La8RhPt2In (space group P2/m) was studied in ML-r²SCAN, where its ρλ equals 30.2 ×10⁻¹⁶ Ω m².